Within ML-r2SCAN, sulfur trioxide (space group P63cm) is found to have a predicted band gap of 5.92 eV.

Sr4CoRu6Pt13W3 (space group Cmcm) was studied in ML-r2SCAN, where its predicted band gap equals 0.00 eV.